Calculated results with some random noise added

crystal, space group, system, method, remark, result
CuAu-I ordered InGaAs2, P-4m2, "Si substituting for In as a nearest neighbour of the Sn_In substitutional defect, an ordered alloy", approximate HSE06, -, binding energy at E_F = the conduction band's bottom -0.39 eV
monoclinic HfO2, -, one Sc atom in place of a host Hf atom next to F at an interstitial site, approximate HSE06, the host may rearrange around Sc_Hf–F_i(-1); Sc_Hf–F_i can rearrange into a lower defect, transition level above valence band (-1/-2) 1.89 eV
zinc-blende GaAs, -, O on As's site next to Si on As's site, approximate HSE06, the host may rearrange around O_As–Si_As(-2); the host may rearrange around O_As(-1), reaction energy gain for O_As(-1) + Si_As(-1) → O_As–Si_As(-2) 0.04 eV
"zircon, ZrSiO4", -, La on Zr's site next to Y on Zr's site, approximate HSE06, -, fixed-charge binding energy for La_Zr(0) + Y_Zr(0) → La_Zr–Y_Zr(0) 0.04 eV
diamond cubic Si, Fd-3m, nearest-neighbour configuration of the Se_Si substitutional defect and interstitial O, approximate HSE06, -, binding energy of the +2 complex 0.35 eV
Ga2O3, -, "mobile interstitial Ni in the +2 charge state, β-phase, unpaired electrons: 2", approximate r2SCAN, -, hopping barrier for long-range diffusion (along [0 1 0]) 1.06 eV
fluorite CaF2, -, O_F-Y_Ca complex, approximate HSE06, -, pair binding energy (O_F(0) + Y_Ca(+1) → O_F–Y_Ca(+1)) -0.03 eV
α-Al2O3, -, F substituting O and migrating via a O vacancy in the +1 charge state, approximate HSE06, At the highest saddle the closed shell isn't the lowest electronic state, migration enthalpy (in all three dimensions) 4.93 eV
"hafnon, HfSiO4", -, complex of F at an O site and a missing Si atom, approximate HSE06, F_O–v_Si(+1) can rearrange into a lower defect; the host may rearrange around F_O–v_Si(+1); F_O–v_Si can rearrange into a lower defect; v_Si(0) can rearrange into a lower defect; v_Si can rearrange into a lower defect, association energy for F_O(+1) + v_Si(0) → F_O–v_Si(+1) 1.91 eV
monoclinic ZrO2, P21/c, Sc on Zr's site next to Si on Zr's site, approximate HSE06, -, 0/-1 thermodynamic level (from VBM) 0.83 eV
YOF, -, "+2 state of W atom at an interstitial site, rhombohedral", approximate HSE06, "In r2SCAN the search met a form with two or more host atoms on other elements' sites, 3.1 eV under the path's top", migration barrier (within the (0 0 1) plane) 4.23 eV
CdTe, F-43m, "Ca interstitial, q = +2, zinc-blende", approximate r2SCAN, -, energy barrier for diffusion (excluding formation) (in all three dimensions) 0.92 eV
Y2O3, -, "Cu atom at an interstitial site [+1], bixbyite", approximate r2SCAN, The test that the top is a first-order saddle didn't settle, rate-limiting migration barrier (in all three dimensions) 1.02 eV
bixbyite In2O3, Ia-3, Mo_In-Sn_In pair, approximate HSE06, -, complex binding energy for total charge +4 -1.55 eV
molybdenite (MoS2), P63/mmc, O_S-Re_Mo pair, approximate HSE06, at or just beyond a band edge in HSE06, thermodynamic charge transition level (0/-1) from the valence band 1.46 eV
rock-salt MgO, -, magnesium vacancy beside an Al_Mg substitution, approximate HSE06, -, 0/-1 ionization level above the VBM 0.86 eV
rhombohedral perovskite LaAlO3, -, Mg_Al-N_O pair, approximate HSE06, Mg_Al–N_O(+1) has rearranged away from the named sites; the host may rearrange around Mg_Al–N_O(+1), transition level above valence band (+1/-1) 1.3 eV
4H-SiC, -, single O atom replacing C and the Al-on-Si substitution on neighbouring sites, approximate HSE06, -, energy of the +1/0 transition below the conduction band bottom 0.3 eV
wurtzite AlN, -, Mg at a site normally held by Al adjacent to interstitial H, approximate HSE06, -, (0/-2) level measured from the valence band maximum 4.09 eV
zinc-blende GaP, -, tellurium substituting for phosphorus beside substitutional tellurium on the phosphorus sublattice, approximate HSE06, the host may rearrange around Te_P–Te_P(0), transition level for +2/0 relative to the VBM 2.3 eV
wurtzite GaN, P63mc, Si on Ga's site next to a vacancy of Ga, approximate HSE06, -, equilibrium binding energy at the valence band's top -0.33 eV
beta-Si3N4, P63/m, complex of substitutional Al on the Si sublattice and a missing N atom, approximate HSE06, -, energy gain upon Al_Si(-1) + v_N(+3) → Al_Si–v_N(+2) 1.8 eV
InGaZnO4, P2/m, "diffusing La interstitials with charge +3, ordered crystalline", approximate r2SCAN, In r2SCAN another form that isn't compact lies up to 0.5 eV below the one that the barrier counts from, migration barrier (along [0 1 0]) 1.09 eV
ZnS, F-43m, "Ge migration by the interstitial mechanism, zinc-blende, charge 0", approximate r2SCAN, -, hopping barrier for long-range diffusion (in all three dimensions) 0.4 eV
cubic GaSb, -, V_Sb-H_i complex, approximate HSE06, v_Sb–H_i can rearrange into a lower defect, transition level above valence band (+2/0) 0.5 eV
α-quartz SiO2, -, single Sn atom replacing Si and the Ga-on-Si substitution side by side, approximate HSE06, the host may rearrange around Ga_Si–Sn_Si(+1), binding energy (positive if they attract) (Ga_Si(+1) + Sn_Si(0) → Ga_Si–Sn_Si(+1)) 0.57 eV
diamond, -, Al_C-B_C complex, approximate HSE06, -, "0/-1 level, VBM-referenced 2.45 eV"
quartz-type GeO2, -, vacancy of O next to a vacancy of O, approximate HSE06, -, binding energy with pair and constituents neutral 0.2 eV
InP, F-43m, "Au migration by the interstitial mechanism, zinc-blende, charge +1", approximate HSE06, -, kinetic barrier to long-range diffusion (in all three dimensions) 0.36 eV
SnO2, P42/mnm, "diffusing Mn interstitials with charge +2, rutile, unpaired electrons: 5", approximate r2SCAN, -, migration barrier (along [0 0 1]) 0.4 eV
diamond-cubic Ge, -, In_Ge-H_i pair, approximate HSE06, -, binding energy with pair and constituents neutral 1.28 eV
zinc-blende BN, -, V_B vacancy beside Be at a B site, approximate HSE06, Be_B–v_B can rearrange into a lower defect, "0/-1 level, VBM-referenced 1.52 eV"